Estimated by a model fitted to DFT

Q: What does estimated r2SCAN+rVV10 give for Pt(001) on Ni2Si(100) (Co2Si structure) (remark: this method has passed no lab check, and failed one on pairs that react)?
A: The W$_{sep}$ is 4.1 J/m².

Q: What does estimated r2SCAN+rVV10 give for cubic TbHg(111) on a trigonal Pr$_2$O$_2$Se(0001) substrate (remark: this method failed a lab check: work of separation)?
A: The W$_{sep}$ is 1.6 J/m².

Q: What does estimated r2SCAN+rVV10 give for fcc Cu(111) on a monoclinic Zn$_2$V$_2$O$_7$(110) substrate (remark: this method failed a lab check: work of separation)?
A: The W$_{sep}$ is 0.9 J/m².

Q: What does estimated r2SCAN+rVV10 give for the MnP-type PtSi(210)/Pt$_3$Sn(111) interface (remark: this method has passed no lab check, and failed one on pairs that react)?
A: The W$_{sep}$ is 2.9 J/m².

Task: estimate the estimated r2SCAN+rVV10 result for face-centered cubic Au(111) on a cementite-type Cr$_3$C(001) substrate.
Answer: W$_{sep}$ 3.8 J/m²

Q: What does estimated r2SCAN+rVV10 give for F-43m AlP(110) on Fm-3m SnTe(110)?
A: The W$_{sep}$ is 0.5 J/m².

Q: What does estimated r2SCAN+rVV10 give for CrB-type TaB(001) on a C49 ZrSi$_2$(001) substrate?
A: The W$_{sep}$ is 3.9 J/m².

Task: estimate the estimated r2SCAN+rVV10 result for orthorhombic perovskite YScO$_3$(001) on a cubic Ba$_2$MgWO$_6$(110) substrate.
Answer: W$_{sep}$ 1.7 J/m²